Values estimated by a neural network

[ML-r²SCAN+rVV10] amorphous Si74Ba19N7 oxynitride with 13% N (remark: a learned potential made the glass): energy of formation ΔEf = -2.74 eV atom⁻¹
[ML-DFT-r2SCAN] triclinic C13H14N2O2(111) in P-1: surface energy = 0.08 J m⁻²
[ML-r²SCAN+U and HSE06] triclinic Cd3Mg2Fe(CO3)6 in P-1: total (electronic + ionic) dielectric constant = 7.8
[ML-DFT-r2SCAN] a-In0.13Sn0.07Te0.45Se0.35 (remark: a learned potential made the glass): static dielectric constant ε0 = 26.2